MoFeGaC [Cmmm] | ML-r²SCAN | root-mean-square Fermi velocity: 2.85 ×10⁵ m/s
SrNiGe2 [No. 63] | ML-r²SCAN | root-mean-square Fermi velocity: 5.76 ×10⁵ m/s